Estimated by a model fitted to DFT

| Compound | Theory | Remark | Work of separation W_sep [J m⁻²] |
|---|---|---|---|
| Fe(110)/C40-type NbSi2(11−21) | surrogate r2SCAN+rVV10 | this method has passed no lab check, and failed one on pairs that react | 4.06 |
| cubic LaN(100)/orthorhombic SrNb6O16(010) | surrogate r2SCAN+rVV10 | - | 2.22 |
| hexagonal PdTe(10-10)/tetragonal Ta2Ni(110) | surrogate r2SCAN+rVV10 | - | 3.33 |
| cubic GdSb(100)/monoclinic Ni3Sn4(001) | surrogate r2SCAN+rVV10 | - | 1.48 |
| cubic SrMnO3(110)/cubic K3OI(100) | surrogate r2SCAN+rVV10 | - | 0.96 |
| Al3Sc(111) on NaF(110) (rock salt structure) | surrogate r2SCAN+rVV10 | this method failed a lab check: a work of adhesion's change between two substrates | 0.66 |
| P-6m2 TaN(10-10) on C2/c Y2GeO5(10-1) | surrogate r2SCAN+rVV10 | this method failed a lab check: work of separation | 1.06 |
| cubic Ba3SnO(111)/tetragonal Nb5Te4(100) | surrogate r2SCAN+rVV10 | - | 0.83 |
| Fm-3m Ag(110) on P21/m TiS3(001) | surrogate r2SCAN+rVV10 | this method failed a lab check: work of separation | 0.87 |
| cubic PdAs2(111)/tetragonal Mn2Au(110) | surrogate r2SCAN+rVV10 | - | 2.35 |
| Ir(001)/berlinite-type GaPO4(01−12) | surrogate r2SCAN+rVV10 | this method failed a lab check: a work of adhesion's change between two substrates | 1.14 |
| tetragonal Ba2Nb5O9(001)/cubic FeRh(100) | surrogate r2SCAN+rVV10 | - | 3.34 |
| cubic Th(100)/monoclinic Y2Si2O7(110) | surrogate r2SCAN+rVV10 | this method failed a lab check: work of separation | 1.12 |
| trigonal IrGe4(10-11)/cubic LaSe(100) | surrogate r2SCAN+rVV10 | - | 1.66 |
| orthorhombic Cu2SnTe3(010)/orthorhombic LaRh(111) | surrogate r2SCAN+rVV10 | - | 1.83 |
| cubic ErMg(111)/monoclinic MgV2O6(10-1) | surrogate r2SCAN+rVV10 | this method failed a lab check: work of separation | 2.7 |
| Mg(0001)/SiC(10−10) (4H type) | surrogate r2SCAN+rVV10 | this method failed its lab check | 2.4 |
| Fm-3m NiSi2(111) on C2/c LuNbO4(110) | surrogate r2SCAN+rVV10 | this method failed a lab check: work of separation | 1.19 |
| Fm-3m InTe(100) on P63/mmc Hf(0001) | surrogate r2SCAN+rVV10 | - | 2.22 |
| Zr(0001)/fluorite-type CeO2(111) | surrogate r2SCAN+rVV10 | this method failed a lab check: a work of adhesion's change between two substrates | 3.42 |
| I-42d CuBSe2(101) on Pnnm FeAs2(010) | surrogate r2SCAN+rVV10 | - | 0.78 |
| hexagonal TaSi2(10-10)/hexagonal ZrTe(11-20) | surrogate r2SCAN+rVV10 | - | 2.39 |
| tetragonal FeGa3(001)/cubic BaZrO3(100) | surrogate r2SCAN+rVV10 | - | 1.32 |
| cubic ZrC(100)/cubic C(100) | surrogate r2SCAN+rVV10 | this method failed a lab check: work of separation | 4.55 |